Estimates from a network trained on simulations for materials that may not exist.

crystal; symmetry; system; functional; VBM depth below vacuum [eV]
monoclinic AgGaTe3Zn; Cm, #8; (010) slab, from the bulk band edges; ML-HSE06; 5.11